Properties predicted by machine learning for possibly hypothetical materials (not calculations):

- Zr2CP (space group I4mm): ML-r2SCAN meta-GGA bulk resistivity at room temperature 22.4 micro-ohm cm
- In(110) (I4/mmm) deposited on BeSiN₂(100) (Pna2₁): ML-r2SCAN+rVV10 (remark: this method failed a lab check) work of separation W_sep 1.42 J/m2
- yttrium silver carbide YAgC₂ (space group P6₃/mmc, hexagonal), (10-10) surface plane: an ML model of the study of adsorption in HSE06 (starting from r2SCAN's structures) HSE06 adsorption energy of OH -1.21 eV
- zinc gallium oxide Zn₄Ga₂O₇ (space group P-1, triclinic), point defect Gaᵢ: ML-r2SCAN with HSE06 band edges (remark: further charges may be stable) (+1/0) level relative to the valence band maximum 3.18 eV